ML-r²SCAN gives amorphous 66SiO2–34SrO (mol%) (remark: a learned potential made the glass) a formation energy of -3.07 eV/atom.
ML-r2SCAN+D3 gives a-Sb34Si10Se56 (remark: a learned potential made the glass) a formation energy of -0.22 eV/atom.
ML-r²SCAN gives a-Si0.37Al0.35Ta0.28O1.766N0.133 (remark: a learned potential made the glass) a formation energy of -2.82 eV/atom.
ML-r2SCAN+D3 gives a-As32Si8Se39Te21 (remark: a learned potential made the glass) a formation energy of -0.05 eV/atom.